Formula & Space group & Method & Interband ε2 (1 eV) \\
\hline
AlV16Sn4S3N8 & P4 & ML-r2SCAN meta-GGA & 35.6 \\
La$_6$HfTa$_5$ & Cmmm, no. 65 & ML-r2SCAN meta-GGA & 48.8 \\
ordered Ca$_2$Co$_4$Sn$_{1.5}$Ge$_{1.5}$Pt & P2/m, no. 10 & ML-r2SCAN meta-GGA & 32.3 \\
Zr$_2$IrPd & Amm2, no. 38 & ML-r2SCAN meta-GGA & 34.7 \\
Sc$_2$Ru$_3$Mg & R$\bar{3}$m, no. 166 & ML-r2SCAN meta-GGA & 49.4 \\
La$_2$MgPd$_2$ & Fdd2, no. 43 & ML-r2SCAN meta-GGA & 40.4 \\
La$_2$Sn$_6$SiAs & R$\bar{3}$m, no. 166 & ML-r2SCAN meta-GGA & 49.4 \\
LaPd5Sn & P4/mmm & ML-r2SCAN meta-GGA & 16.9 \\
CaMg$_3$Ag & Cmmm, no. 65 & ML-r2SCAN meta-GGA & 33.7 \\
Y3Zr3NbN8 & R-3m & ML-r2SCAN meta-GGA & 1.84 \\
Er2HfNbCu2Pd14 & P4/mmm & ML-r2SCAN meta-GGA & 20.8 \\
ScMg3Ag & Pnma & ML-r2SCAN meta-GGA & 40.5 \\